CH10AlClN2O6P2 (Cmcm), V_Cl center / ML-r2SCAN+rVV10 with HSE06 band edges (remark: further charges may be stable) / transition level above valence band (+1/0) 4.9 eV
Sc3HfH8 (R-3m), (10-17) slab / ML-r²SCAN / surface energy 1.2 J/m²
Sr2LaInO5 (Pbcm) / ML-HSE06 / estimated band gap 3.9 eV
C12H15ClN2O2 (P-1) / ML-HSE06 / estimated band gap 3.9 eV
Y2Mg2Co (C2/c) / ML-r²SCAN / plasma frequency 2.2 eV
Ba4V2Si2O9 (P2_1/c) / ML-r2SCAN+rVV10 / shear modulus 49 GPa
NiGaIn (F-43m), (110) surface / ML-RPBE / adsorption energy of OH by RPBE 0.0 eV
LiIn6Ag2As3Se6 (I-4m2), Fe_In center / ML-HSE06 (remark: further charges may be stable) / transition level above valence band (0/-1) 0.4 eV
BiF3 (010)/LiC (011) / ML-r2SCAN+rVV10 (remark: this method failed a lab check) / work of separation 0.7 J/m²
OsSeS (R3), (11-20) surface / ML-r²SCAN / surface energy 1.5 J/m²
GdNiPdAl5 (Imm2) / ML-r²SCAN / energy of formation -0.7 eV per atom
Zn2HfO4 (I4/mmm), (001) slab / ML-r²SCAN / surface energy 0.8 J/m²
Hf2PtAl3 (P6_3/mmc) / ML-r²SCAN / energy of formation -0.8 eV per atom
Na2CaV4O12 (P4/nbm) / ML-r²SCAN / bulk modulus 53 GPa
LaRhAsF (P4/nmm) / ML-r²SCAN / estimated band gap 0.0 eV
BaSO4 (001)–W (110) interface / ML-r2SCAN+rVV10 with HSE06 band edges / electron barrier 3.6 eV